Machine-learning estimates, not calculations

film of Fm-3m DyH2(110) on I4/mmm Ca2ZnN2(001) / ML-estimated r²SCAN+rVV10 (remark: this method failed a lab check: work of separation) / ideal work of separation: 1.29 J/m2
YF3(001) with a Pd(111) overlayer / ML-estimated r²SCAN+rVV10 (remark: this method failed a lab check: a work of adhesion's change between two substrates) / ideal work of separation: 0.72 J/m2
film of Im-3 IrAs3(110) on I4/mmm Ba2ZnN2(001) / ML-estimated r²SCAN+rVV10 / ideal work of separation: 1.78 J/m2
film of Fddd TiSi2(010) on R-3m RbNdSe2(10-14) / ML-estimated r²SCAN+rVV10 (remark: this method failed a lab check: work of separation) / ideal work of separation: 0.8 J/m2